Neural-network predictions for possibly hypothetical materials (not first-principles results)

We ran ML-r²SCAN on Sc4PS3 (Pm-3m, no. 221) and found that its plasma energy is 5.6 eV. When the In0.125Al0.875As0.5Sb0.5–In0.3125Al0.375Ga0.3125P heterointerface grown on InP(001) is calculated with ML-HSE06 + SOC (remark: this method failed a lab check), the VBO (In0.125Al0.875As0.5Sb0.5 relative to In0.3125Al0.375Ga0.3125P) is 0.4 eV. We ran ML-r2SCAN+rVV10 with HSE06 band edges on an As monovacancy (VAs) in aluminum arsenide (F-43m, no. 216) (in the growth regime where the defect forms most readily) (remark: further charges may be stable) and found that its ΔHf (EF = E_VBM + Eg/2) is 3.1 eV. When Al0.375Ga0.625Sb/InP on In0.875Al0.125P(001) is calculated with ML-HSE06 + SOC (remark: this method failed a lab check), the CBO (InP relative to Al0.375Ga0.625Sb) is -0.5 eV. We ran an ML model of the study of adsorption in HSE06+D4 (starting from r2SCAN+rVV10's structures) on the (11-21) surface of NaNb6Se8 (P-3, no. 147) and found that its energy of adsorption of CO from the D4-corrected HSE06 hybrid functional is -2.3 eV. We ran ML-r2SCAN+rVV10 on P-3m1 La2O3(0001) on P42/mnm SnO2(101), fit 4 (remark: this method failed a lab check) and found that its ideal work of separation is 1.8 J/m2. When magnesium bismuthide (Ia-3, no. 206) is calculated with ML-r2SCAN and r2SCAN+rVV10, the total (electronic + ionic) dielectric constant is 16. We ran ML-HSE on a La-on-Ca substitution (LaCa) in CaZn3Se4 (P-43m, no. 215) (remark: further charges may be stable) and found that its transition level ε(1+/0) measured from the VBM is 2.5 eV. When KN3 (001) [I4/mcm] grown on Ag2BaSnSe4 (001) [I222] is calculated with ML-r2SCAN+rVV10 (remark: this method failed a lab check), the ideal work of separation is 0.4 J/m2. We ran ML-HSE on the (2 1 1) surface of SrAl4Ta2O12 (Pm-3m, no. 221) (from the bulk band edges) and found that its E_vac − E_VBM is 8.2 eV. We ran ML-r2SCAN+rVV10 with HSE06 band edges on R-3m Al4C3(0001) on I-42d MgGeP2(100) and found that its VBO (Al4C3 relative to MgGeP2) is -0.2 eV. We ran ML-r²SCAN on MgZrPd10 (Pmmm, no. 47) and found that its plasma energy is 4.3 eV. When monolayer α-In2Se3 (octahedral In down) on HfN(100) is calculated with ML-r2SCAN+rVV10, the unrelaxed W_sep is 2.5 J/m2. We ran ML-HSE on a Cr-on-Sn substitution (CrSn) in Tb3CuSnS7 (P63, no. 173) (remark: further charges may be stable; 4f levels left out) and found that its transition level ε(0/1−) measured from the VBM is 0.8 eV. When the MoO2 (001) [P42/mnm]/CdCN2 (01-12) [R-3m] contact is calculated with ML-r2SCAN+rVV10 with HSE06 band edges (remark: this method failed a lab check), the φBn is 1.8 eV. When Fe (110) deposited on anti-CdI2-structured Ta2C (0001) is calculated with ML-r2SCAN+rVV10 (remark: this method failed a lab check), the ideal work of separation is 5.4 J/m2.